Estimates from a network trained on simulations (not calculations).

compound  space group  system  functional  remark  result
Se97Ga3 glass  -  -  ML-r²SCAN+rVV10  a learned potential made the glass  density 4.21 g/cm³
YB2 in contact with O-terminated diamond (110)  -  -  ML-r²SCAN with HSE06 band edges  this method failed a lab check  electron barrier 2.87 eV
junction between β-Ga2O3 and β-AlGaO3, (001) orientation, at the in-plane lattice constant of β-Al1.5In0.25Ga0.25O3  -  -  an ML model of a dielectric-dependent hybrid+SOC  this method failed a lab check  electron barrier from the first layer into the second 0.97 eV
cadmium in platinum at 750 K  -  -  ML-r²SCAN  -  free energy of segregation to grain boundaries -0.19 eV
amorphous Ge15Se42Te43  -  -  ML-r²SCAN+rVV10  a learned potential made the glass  formation energy -0.02 eV/atom
Rh15Pt4Pd4Ti  R-3m  Pd–Pt exchange defect, charge: 0  ML-r²SCAN  -  energy to exchange two nearby atoms -0.23 eV
Ru (0001) on a Sr2TiO4 (001) (K2NiF4 structure) substrate  -  -  ML-r²SCAN+rVV10 with HSE06 band edges  -  electron barrier 0.83 eV
junction between PbHfO3 and SrSnO3, (001) orientation, at the in-plane lattice constant of Sr0.5Ca0.5SnO3  -  -  an ML model of a dielectric-dependent hybrid+SOC  this method failed a lab check  electron barrier from the first layer into the second -0.27 eV
Pd2NbAl  P4/mmm  (001) surface  ML-r²SCAN  -  work function 4.15 eV
Al2O3-SiO2 glass (33.3 mol% SiO2, balance Al2O3)  -  -  ML-HSE06  a learned potential made the glass  predicted gap with tail states 5.41 eV
trigonal CaCd2Sb2 (0001)/cubic Ge (100) junction  -  -  ML-r²SCAN+rVV10 with HSE06 band edges  -  valence offset (film less substrate) -0.08 eV
HoHP4O12  P21/c  -  ML-r²SCAN  -  formation energy -2.52 eV per atom